ML-r2SCAN meta-GGA gives monoclinic LiSr<sub>2</sub>BeAl<sub>3</sub>O<sub>8</sub> (space group P2<sub>1</sub>/c) (remark: without LO-TO splitting) a top optical phonon of 954 cm⁻¹. ML-r2SCANh predicts that MnInAlS4 (space group R3) (remark: without LO-TO splitting) has a top optical phonon of 444 cm⁻¹. ML-r2SCAN meta-GGA gives cubic MgMnTaTe (space group F-43m) (remark: without LO-TO splitting) a top optical phonon of 300 cm⁻¹. ML-r2SCAN meta-GGA predicts that orthorhombic PtSnCd<sub>5</sub>BaS<sub>2</sub> (space group Cmcm) (remark: without LO-TO splitting) has a top optical phonon of 258 cm⁻¹. ML-r2SCAN meta-GGA predicts that Y2MoO6 (space group P42/mnm) (remark: without LO-TO splitting) has a top optical phonon of 810 cm⁻¹. ML-r2SCAN meta-GGA gives cubic IrMo<sub>7</sub> (space group Im-3m) (remark: without LO-TO splitting) a top optical phonon of 255 cm⁻¹. ML-r2SCAN meta-GGA predicts that monoclinic ZnBaF<sub>4</sub> (space group P2<sub>1</sub>) (remark: without LO-TO splitting) has a top optical phonon of 487 cm⁻¹. ML-r2SCAN+U gives CaYNiF7 (space group Pca21) (remark: without LO-TO splitting) a top optical phonon of 521 cm⁻¹. ML-r2SCAN meta-GGA gives Gd8BiAl7O24 (space group P-1) (remark: without LO-TO splitting) a top optical phonon of 738 cm⁻¹. ML-r2SCAN meta-GGA gives tetragonal Au<sub>2</sub>Y<sub>2</sub>LaAcO<sub>2</sub> (space group I4<sub>1</sub>/amd) (remark: without LO-TO splitting) a top optical phonon of 368 cm⁻¹. ML-r2SCAN meta-GGA predicts that monoclinic Zn<sub>6</sub>La<sub>10</sub>O<sub>21</sub> (space group P2<sub>1</sub>) (remark: without LO-TO splitting) has a top optical phonon of 637 cm⁻¹. ML-r2SCAN meta-GGA gives trigonal Zn<sub>2</sub>BaF<sub>6</sub> (space group P-31m) (remark: without LO-TO splitting) a top optical phonon of 440 cm⁻¹. ML-r2SCANh gives Sr2MnS3 (space group Pnma) (remark: without LO-TO splitting) a top optical phonon of 334 cm⁻¹. ML-r2SCANh predicts that orthorhombic Hf<sub>4</sub>BiAgBa<sub>2</sub>O<sub>12</sub> (space group Amm2) (remark: without LO-TO splitting) has a top optical phonon of 802 cm⁻¹. ML-r2SCAN meta-GGA predicts that orthorhombic Sc<sub>3</sub>B<sub>4</sub> (space group Immm) (remark: without LO-TO splitting) has a top optical phonon of 782 cm⁻¹. ML-r2SCAN meta-GGA predicts that monoclinic AlP<sub>3</sub>O<sub>9</sub> (space group C2/c) (remark: without LO-TO splitting) has a top optical phonon of 1339 cm⁻¹.